Compound & Space group & Case & Theory & Remark & Result \\
\hline
NaSc3S4 & R-3m & (01-15) surface & an ML model of the study of adsorption in HSE06+D4 (starting from r2SCAN's structures) & - & HSE06+D4 adsorption energy of hydrogen -0.1 eV \\
In₀.₀₆₂₅Al₀.₁₂₅Ga₀.₈₁₂₅N/AlN grown on GaN(10−10) & - & - & ML-HSE06 with spin–orbit coupling & this method failed a lab check & conduction band offset Ec(AlN) − Ec(In₀.₀₆₂₅Al₀.₁₂₅Ga₀.₈₁₂₅N) 1.2 eV \\
K₂Mg₂Se₂S(1 1 -1) & #12 & - & ML-r2SCAN+rVV10 & - & surface energy 0.4 J m-2 \\
BaCd₂P₂ & #164 & at a temperature of 300 K & ML-r2SCAN+rVV10 & - & isotopically pure lattice thermal conductivity 5 W m⁻¹ K⁻¹ \\
cubic CdTe(111)B/rhombohedral MoS₂(0001) & - & - & ML-r2SCAN+rVV10 with HSE06 band edges & - & valence band offset Ev(CdTe) − Ev(MoS₂) 0.7 eV \\
La₆PtSn₂ & #189 & - & ML-r²SCAN & - & bulk modulus B0 48 GPa \\
Li31NiO8SCl15 & Cm & - & ML-HSE06 & - & predicted bandgap 3.4 eV \\
ScFeSi & Pnma & - & ML-r²SCAN & without LO-TO splitting & highest Γ-point phonon frequency 374 cm⁻¹ \\
amorphous Al38Ta36Si26 oxide & - & - & ML-r²SCAN & a learned potential made the glass & predicted bandgap energy with band tails included 3.8 eV \\
VZn3 on AlGaN2(000-1) & - & - & ML-r2SCAN with HSE06 band edges & this method failed a lab check & n-SBH 2.6 eV \\
La₃GeS₂ & #25 & - & ML-r2SCAN+D4 & - & formation energy -2.0 eV per atom \\
La₄AuGaN(0 2 1) & #63 & - & ML-RPBE & - & Ead of H using RPBE -0.7 eV \\
Na₂MgO₂(0 0 1) & #72 & - & ML-r²SCAN & - & surface energy 0.8 J m-2 \\
cubic Mg₂Sn(110)/orthorhombic Ag₃AsS₄(010) & - & - & ML-r2SCAN+rVV10 with HSE06 band edges & - & valence band offset Ev(Mg₂Sn) − Ev(Ag₃AsS₄) 1.3 eV \\
TiMnV₂N₂O₁₀ & #64 & - & ML-r2SCAN+U & - & effective hole mass 7 m_0 \\
ordered ZnSe₀.₅S₀.₅(1 2 0) & #33 & - & ML-r²SCAN & - & E_vac − E_VBM 6.1 eV \\
C₁₂H₈Br₂GeB₂ & #15 & - & ML-r2SCAN+rVV10 & - & effective hole mass 5 m_0 \\
WIr3 on AlGaAs2(001) & - & - & ML-r2SCAN with HSE06 band edges & this method failed a lab check & n-SBH 0.9 eV \\
BaCa2(CO3)2F2 & Cmcm & S on F's site & ML-HSE06 & further charges may be stable & (+1/0) donor level above the valence band 2.5 eV \\
amorphous Fe64Co19P8B9 & - & - & ML-r²SCAN & a learned potential made the glass; the modulus is about 15% above a fully relaxed glass's & elastic modulus 155 GPa \\
Se6AgCd2 & R-3m & (10-11) surface & ML-r²SCAN & - & surface energy 0.3 J m-2 \\
V₂Sn₂AsPd₄S₁₁ & #146 & - & ML-r²SCAN & - & predicted bandgap 0.0 eV \\
Al₄SiC₂(1 0 0) & #227 & - & ML-r²SCAN & - & E_vac − E_VBM 4.3 eV \\
La₅Al₂As & #123 & - & ML-r²SCAN & - & αV/3 at room temperature 12 ppm/K \\
stack with a mixed oxide of rubidium (50%) and yttrium (50%) between amorphous SiO₂ and amorphous HfO₂ & - & - & ML-r²SCAN & a learned potential made the glass; this method failed a lab check; the HfO2 is largely crystalline & Vt shift -1.26 V \\
Lu₂Cr₃O₁₂ & #164 & - & ML-GW (G0W0 from r2SCAN) & - & predicted bandgap 4.6 eV \\
La2Sc4Be3S12 & Cm & - & ML-HSE06 & - & electronic dielectric constant 6.4 \\
film of largely disordered WSr on amorphous HfO₂, interfacial oxygen 4.5 nm⁻² & - & - & ML-r²SCAN & a learned potential made the glass & work per unit area to separate the interface without relaxation 2.9 J m-2 \\
Pm-3m Ca3SnO(100) on Imm2 SrSi6N8(100) & - & - & ML-r2SCAN+rVV10 with HSE06 band edges & - & valence band offset Ev(Ca₃SnO) − Ev(SrSi₆N₈) 3.5 eV \\
YUO₄ & #70 & neutral O vacancy, in the oxygen-rich limit & ML-r²SCAN & - & formation enthalpy 5.3 eV \\
ZnO(0001) with a Re overlayer & - & - & ML-r2SCAN with HSE06 band edges & this method failed a lab check & n-SBH -0.2 eV \\
AgNbO₃/KTaO₃ grown on SrTiO₃(001) & - & - & an ML model of a dielectric-dependent hybrid with spin–orbit coupling & this method failed a lab check & conduction band offset Ec(KTaO₃) − Ec(AgNbO₃) 0.6 eV \\